Surrogate-model predictions

[estimated r2SCAN+rVV10] R-3m Bi(01-15) on F-43m GaN(110) (remark: this method failed a lab check: work of separation): work of separation = 0.71 J/m²
[estimated r2SCAN+rVV10] LaPO4(001)–Ni(001) interface (remark: this method failed a lab check: a work of adhesion's change between two substrates): work of separation = 1.14 J/m²
[estimated r2SCAN+rVV10] Co2MnSi(110) [Fm-3m]/SnO2(110) [P42/mnm] junction (remark: this method failed a lab check: work of separation): work of separation = 1.69 J/m²
[estimated r2SCAN+rVV10] rutile-structured GeO2(100)–Cu3Au(111) interface (remark: this method failed a lab check: a work of adhesion's change between two substrates): work of separation = 0.7 J/m²
[estimated r2SCAN+rVV10] TaSb2(20-1) [C2/m]/LaMg3(100) [Fm-3m] junction: work of separation = 2.12 J/m²
[estimated r2SCAN+rVV10] Nb(100) [Im-3m]/K2PdCl4(001) [P4/mmm] junction (remark: this method failed a lab check: work of separation): work of separation = 2.19 J/m²
[estimated r2SCAN+rVV10] Fm-3m Co2MnGa(110) on Fm-3m PbTe(110) (remark: this method failed a lab check: work of separation): work of separation = 1.37 J/m²
[estimated r2SCAN+rVV10] Fm-3m ScS(100) on Pnma Sb2Se3(100) (remark: this method failed a lab check: work of separation): work of separation = 0.72 J/m²